Rough figures, taken from calculations and perturbed at random.

For MoTeSe on GeSe, the conduction band offset (MoTeSe relative to GeSe) at the approximate r²SCAN+rVV10 with HSE06 band edges level of theory is about -1.1 eV.
If you need the conduction band offset (ZrSe2 relative to HfSe2) for ZrSe2 on HfSe2, approximate r²SCAN+rVV10 with HSE06 band edges gives -0.6 eV.
For the 2D heterostructure SnSb2Te4/PtTe2, the approximate r²SCAN+rVV10 with HSE06 band edges conduction band offset (SnSb2Te4 relative to PtTe2) is about -0.3 eV.
For the conduction band offset (CF relative to In2Se3-oct) of CF on In2Se3-oct, approximate r²SCAN+rVV10 with HSE06 band edges yields 1.26 eV.
Q: What is the approximate r²SCAN+rVV10 with HSE06 band edges conduction band offset (LaOCl relative to InOBr) for the 2D heterostructure LaOCl/InOBr? A: about 2.33 eV.
